Properties predicted by machine learning for materials that may not exist (not calculations):

We ran ML-HSE on the (110) facet of CdP2 (cadmium diphosphide) [Pna21] (from the bulk band edges) and found that its ionization potential is 5.10 eV.